Values estimated by a neural network for known or invented materials.

ML-r2SCAN+rVV10 gives the (021) surface of Pt8ScAl15 (Cm) a specific surface energy of 1.69 J m-2.

an ML model of a dielectric-dependent hybrid + spin-orbit coupling gives Ba0.5Sr0.5HfO3/AgNbO3 on NdScO3(001) (remark: this method failed a lab check) a valence-band offset (first layer minus the second layer) of -1.20 eV.

ML-r2SCAN predicts that Nd2HfZr2CrB12 (Cmm2) (remark: 4f levels left out) has a predicted bandgap of 0.00 eV.

ML-r2SCAN predicts that a single As ↔ In site swap in In2AsSe (R-3m, #166) (charge: 0) has a formation energy of a close antisite pair of 1.74 eV.

ML-r2SCAN+U predicts that Ti4MnRuO10 (P-1, #2) has a shear modulus of elasticity of 83 GPa.

ML-HSE06 gives O on Zn's site in Zn3SeO2 (Cc) (remark: further charges may be stable) a (-/0) charge transition level above the VBM of 1.45 eV.

ML-HSE06 + spin-orbit coupling gives Zn0.1875Mg0.8125S0.0625Se0.9375/Al0.5Ga0.5As0.5Sb0.5 on GaSb(110) (remark: this method failed a lab check) a valence-band offset (first layer minus the second layer) of -1.89 eV.

ML-HSE06 gives Sr3GaSb3 (101) (Cmce, #64) (from the bulk band edges) an ionization energy of 3.62 eV.

ML-r2SCAN predicts that a neutral O vacancy in Ag7V8O24 (P1) (O-rich) has a defect formation energy of 0.40 eV.

ML-r2SCAN gives NaInP2O7 (P21/c, #14) a formation enthalpy of -2.37 eV/atom.

ML-r2SCAN+rVV10 gives Rh(001) in contact with matlockite-type BiOCl(001) (remark: this method failed a lab check) an ideal work of separation (W_sep) of 0.76 J m-2.

ML-r2SCAN predicts that ScRh5Al4 (001) (P4/mmm, #123) has a F adsorption energy (r2SCAN) of -2.44 eV.

ML-r2SCAN gives Nb15MoB16 (Cmm2) a B_0 of 274 GPa.

ML-HSE06 + spin-orbit coupling predicts that the Zn0.5625Mg0.4375S0.8125Te0.1875/Si0.46875Ge0.46875Sn0.0625 heterojunction on Si(001) (remark: this method failed a lab check) has a valence-band offset (first layer minus the second layer) of -1.46 eV.

ML-r2SCAN gives Nd2Cu3B6 (Cmmm, #65) a plasma frequency of 3.67 eV.

ML-r2SCAN+rVV10 with HSE06 band edges predicts that Fe(110) in contact with zircon-type YPO4(100) has a Schottky barrier height for electrons of 3.46 eV.

ML-r2SCAN+rVV10 predicts that tetragonal Mo2N(001) grown on rhombohedral CdCN2(01-12) (remark: this method failed a lab check) has a separation work of 1.57 J m-2.

ML-r2SCAN+U gives Ca6CoCr5O24 (I-4m2) a conduction-band effective mass of 12.6 mₑ.

ML-HSE06 gives RuCu2(PO4)3 (P-1, #2) a predicted bandgap of 1.61 eV.

an ML model of a dielectric-dependent hybrid + spin-orbit coupling gives the β-Al1.25In0.5Ga0.25O3/β-In0.5Al0.5GaO3 heterojunction on β-AlGaO3(010) (remark: this method failed a lab check) a conduction-band offset (second layer minus the first layer) of -0.52 eV.

ML-r2SCAN+rVV10 gives Fm-3m Pt(110) on P21/m Nb2Se3(10-1) (remark: this method failed a lab check) a separation work of 1.74 J m-2.

ML-HSE06 gives CaZn3S4 (I-42m) a predicted bandgap of 3.27 eV.

ML-r2SCAN+rVV10 predicts that Ba8S7Se (F-43m, #216) has an orientation-averaged linear expansion coefficient α(300 K) of 10.7 ppm/°C.

ML-r2SCAN predicts that SrCa2Ge3O9 (P2/m, #10) has an orientation-averaged linear expansion coefficient α(300 K) of 9.4 ppm/°C.